Machine-learning estimates, not calculations

formula  method  remark  work of separation [J/m²]
fcc Ac(100)/trigonal CaMg2Bi2(0001) interface  estimated r2SCAN+rVV10  this method failed a lab check: work of separation  1.28
loellingite FeAs2(010)/hexagonal GaN(11-20) interface  estimated r2SCAN+rVV10  -  1.28
L12 NbIr3(111)/fcc Ni(100) interface  estimated r2SCAN+rVV10  -  4.84
Ag(001) on a berlinite-structured AlPO4(10−12) substrate  estimated r2SCAN+rVV10  this method failed a lab check: a work of adhesion's change between two substrates  0.35
P4/mmm MnPt(101) on Pmmn RuB2(001)  estimated r2SCAN+rVV10  -  3.73
cubic Co2MnSi(111)/cubic TlBr(110) interface  estimated r2SCAN+rVV10  this method failed a lab check: work of separation  1.16
tetragonal Hf2Ge(101)/tetragonal Ir3Si(001) interface  estimated r2SCAN+rVV10  -  4.91
cubic CrN(100)/zircon-type TaBO4(100) interface  estimated r2SCAN+rVV10  -  1.69
Cu(111) on Ca-ended CaTiO3(010) (orthorhombic perovskite structure)  estimated r2SCAN+rVV10  this method failed a lab check: a work of adhesion's change between two substrates  0.89
P63/mmc Pt2B(0001) on Fm-3m ThSe(100)  estimated r2SCAN+rVV10  -  2.93
trigonal CaMg2Sb2(0001)/trigonal BaMg2As2(0001) interface  estimated r2SCAN+rVV10  -  1.56
Ni(001) on a FeSi-structured CoSi(001) substrate  estimated r2SCAN+rVV10  this method has passed no lab check, and failed one on pairs that react  4.12
R-3m RbSmO2(10-14) on F-43m InAs(110)  estimated r2SCAN+rVV10  -  0.55
rock-salt PaN(111)/hcp Tl(10-11) interface  estimated r2SCAN+rVV10  -  2.13
cubic HoTe(100)/tetragonal Hf2Si(001) interface  estimated r2SCAN+rVV10  -  2.13
Fm-3m Co2FeAl(110) on I-42d AgInS2(110)  estimated r2SCAN+rVV10  this method failed a lab check: work of separation  2.04
Y(0001) on a V-terminated aluminium diboride-structured VB2(0001) substrate  estimated r2SCAN+rVV10  this method has passed no lab check, and failed one on pairs that react  3.28
P-3m1 TiTe2(0001) on P63mc MoN(11-20)  estimated r2SCAN+rVV10  -  1.24
I-43m Pd16S7(110) on P4/mbm Nb3Si2(111)  estimated r2SCAN+rVV10  -  3.79
C15 YPt2(111)/cubic Ge(100) interface  estimated r2SCAN+rVV10  this method failed a lab check: work of separation  2.68
cubic Mg2Ge(110)/cubic Si(110) interface  estimated r2SCAN+rVV10  -  1.88
tetragonal Mn2Au(001)/cubic RbF(100) interface  estimated r2SCAN+rVV10  this method failed a lab check: work of separation  0.44
Fm-3m ScS(100) on P4/nmm ThOTe(001)  estimated r2SCAN+rVV10  this method failed a lab check: work of separation  0.48
Pu2C3-type Y2C3(100)/hexagonal NbN(10-12) interface  estimated r2SCAN+rVV10  -  3.54
bcc V(110)/hexagonal Ti(10-11) interface  estimated r2SCAN+rVV10  -  4.57
orthorhombic Pt3Ge2(001)/hexagonal Co(10-10) interface  estimated r2SCAN+rVV10  -  2.78
orthorhombic CoGe2(110)/rhombohedral LiPb(11-20) interface  estimated r2SCAN+rVV10  -  1.6
cubic CoSi(100)/hexagonal Ti2InN(0001) interface  estimated r2SCAN+rVV10  -  4.62
cubic HfRu(111)/cubic MgPd(110) interface  estimated r2SCAN+rVV10  -  3.07
Pm-3m MgAg(100) on I-42d CuGaSe2(110)  estimated r2SCAN+rVV10  this method failed a lab check: work of separation  1.21
Cmcm ScSi(010) on P6/mmm MgB2(10-11)  estimated r2SCAN+rVV10  -  1.98
P4132 Nb3Al2C(110) on I4/mcm Ta5Ge3(110)  estimated r2SCAN+rVV10  -  4.4